Estimates, from a fitted model

# ML-estimated coefficient of thermal expansion [10⁻⁶ K⁻¹]; ML-estimated thermal conductivity κ [W/(cm K)]; ML-estimated modulus of elasticity [GPa]; ML-estimated bulk modulus [GPa]
Na3Ti6Mn6O22 is 10.7, 0.0237, 180, 150
NbO5V is 4.0, 0.0376, 120, 80
Hf0.13Mo0.87 is 5.8, 0.80, 290, 230
H3Ni is 17.4, 0.373, 160, 110
CuZn2AsS4 [#216] is 9.7, 0.0249, 78, 66
PGa6 is 14.8, 0.167, 90, 59
CuFe2 is 13.2, 0.57, 150, 140
Hg3MoN4 is 11.5, 0.0331, 80, 100
Ru3C is 6.8, 0.204, 330, 310
Lu0.25Ni4Sn0.75 [#151] is 12.4, 0.198, 180, 170
MoGeS4 is 9.8, 0.076, 65, 37
Sc0.04In0.96N is 4.5, 0.399, 140, 130
In6SnS10 is 13.3, 0.0112, 56, 51
Co3Si8Rh is 9.8, 0.470, 180, 180
KBaBr3 is 35.4, 0.0080, 21, 18